Neural-network predictions

Q: What does ML-r2SCAN+rVV10 give for LaV₂ReO₁₀ (P3̄m1)?
A: The predicted band gap is 3.0 eV.